Approximate values from a learned model for materials that may not exist (not simulated directly)

ML-r2SCAN predicts that a (110)-oriented CuAlSi2N4 surface [I-4, no. 82] has an ionization energy of 5.0 eV. ML-r2SCAN predicts that Y2MnCuTe4 [P-6m2] has an average electron effective mass of 0.7 m_0. ML-r²SCAN with HSE06 band edges predicts that a La3Sn7/CdZnTe2(110) Schottky contact (remark: this method failed a lab check) has an electron Schottky barrier of 0.4 eV. ML-HSE06 gives a Zr dopant on a Rb site in RbMnF3 [Pm-3m, no. 221] (remark: further charges may be stable) a transition level ε(1+/0) measured from the VBM of 4.5 eV. ML-r2SCAN predicts that a (10-12)-oriented CaAgSn surface [P63/mmc, no. 194] has a specific surface energy of 0.7 J m-2. an ML model of the study of adsorption in HSE06+D4 (starting from r²SCAN+rVV10's structures) gives a (001)-oriented CdBe3Sb2N6 surface [P21, no. 4] an adsorption energy ΔE_S calculated with HSE06+D4 of -0.5 eV. ML-r²SCAN+rVV10 gives WP2(111) on Ge4As2Te7(0001) (remark: this method failed a lab check) a separation work of 0.8 J m-2. ML-r2SCAN gives Ti4GeAs7 [Pm, no. 6] an intraband plasma frequency of 2.4 eV. ML-r2SCAN predicts that a (110)-oriented GeSc17N9 surface [Cm, no. 8] has a specific surface energy of 1.5 J m-2. ML-r2SCAN gives AlZnInTe4Au [P31m, no. 157] a predicted band gap of 0.0 eV. ML-HSE06 gives NaFe(SO4)2 [P212121, no. 19] a high-frequency dielectric constant of 2.8. ML-r2SCAN predicts that the (0001) surface of TaNi7 [P-6m2] has a specific surface energy of 2.2 J m-2. ML-HSE06 predicts that a (110)-oriented PbSeO3 surface [P41, no. 76] (from the bulk band edges) has an ionization energy of 6.5 eV. ML-r2SCAN gives a-HfO2 with a crystalline Au3Ta overlayer, interfacial oxygen 4.5 nm⁻² (remark: a learned potential made the glass) an unrelaxed work of adhesion of 3.4 J m-2. ML-r2SCAN predicts that Sr2Pd4Al3 [Cmce, no. 64] has a predicted band gap of 0.0 eV. ML-r2SCAN gives largely disordered PtSc on amorphous HfSiO4 (remark: a learned potential made the glass; this method failed a lab check) a WF_eff of 3.8 eV. ML-r²SCAN+rVV10 with HSE06 band edges predicts that Sb(0001) on BeAl2O4(100) (olivine structure) has an electron Schottky barrier of 5.4 eV. ML-r2SCAN gives the (110) surface of DyCu2Ga2 [I4/mmm] a workfunction of 4.1 eV. ML-r2SCAN gives a neutral Po vacancy in Pd5Po4 [P21/c] (Po-rich) a formation energy E_f of 1.4 eV. ML-r2SCAN predicts that Ti2Ni2P3 [C2/m, no. 12] has an intraband plasma frequency of 2.5 eV. ML-r²SCAN+D4 gives TiCr3Te7Se [P21/m] a formation energy per atom of -0.5 eV/atom. ML-r²SCAN+rVV10 gives MgInAs [P63mc] a predicted band gap of 0.0 eV. ML-r2SCAN predicts that a-HfO2 with a crystalline LaAlN2 overlayer (remark: a learned potential made the glass) has an unrelaxed work of adhesion of 2.7 J m-2. ML-r²SCAN+rVV10 with HSE06 band edges predicts that a Co dopant on a Sc site in ScOCl [Pmmn, no. 59] (remark: further charges may be stable) has a transition level ε(0/1-) measured from the VBM of 2.3 eV. ML-HSE06 predicts that a (100)-oriented Ba21Sr3In14N2O8 surface [P21, no. 4] (from the bulk band edges) has an ionization energy of 2.6 eV. ML-HSE06 with spin–orbit coupling predicts that the interface of Ga0.1875In0.8125P with Al0.75Ga0.25As0.3125Sb0.6875, coherently strained to (110)-oriented GaAs (remark: this method failed a lab check) has a conduction-band edge of Al0.75Ga0.25As0.3125Sb0.6875 above that of In0.8125Ga0.1875P of 0.0 eV. ML-r²SCAN+rVV10 gives amorphous Ta47Ba22Ge20Ga11 oxide (remark: a learned potential made the glass) an E_form of -2.8 eV/atom. ML-r²SCAN with HSE06 band edges gives a Mo3Si/AlN(0001) Schottky contact (remark: this method failed a lab check) an electron Schottky barrier of 2.4 eV. ML-r2SCAN predicts that Ca3Mn2Sn6Pt [P4/mmm, no. 123] has an electron-phonon resistivity at 300 K of 54 μΩ cm. ML-r²SCAN+rVV10 with HSE06 band edges gives I41md TaAs(001) on Cmcm BaZnOS(010) (remark: this method failed a lab check) an electron Schottky barrier of 0.6 eV. ML-r²SCAN+rVV10 predicts that Sc4C3(100) on CoPt(100) (remark: this method failed a lab check) has a separation work of 3.9 J m-2. ML-r2SCAN gives Zn11Ga4Ag10Pd2 [P-3m1] an incompressibility of 103 GPa.